Estimates, from a fitted model

For each compound: ML-estimated E_g [eV]; ML-estimated thermal conductivity k [W/m·K]; ML-estimated bulk modulus B [gigapascals]
Xe0.9Ag0.1, 7.07 1.5 5.5
CuBiSe5, 0.78 0.75 31.1
Ba6Cu3Mo2W3O24, 2.40 1.7 84
Rb2CrAgSe4, 1.05 0.66 19.4
KTbS4, 2.42 1.8 44.9
K2PdBr3.3Cl0.7, 1.70 1.0 13.6
SrMnGe2S6, 2.57 1.2 39.1
Im-3 Ba3GdFe4O12, 0.98 2.4 149
Tm6Cu2SeS12, 1.73 1.4 79
Al0.17In0.83P, 1.81 11 73
K2Mg3Te4, 3.08 1.3 22.4
Ba3ZrSi2O9, 5.74 2.3 95
TbSn2BiP6O22, 4.45 2.1 63
NaTbO2, 5.56 4.6 95
Gd4GaAsS9, 2.42 0.9 66
Rb3EuZn3F12, 4.22 1.6 50.1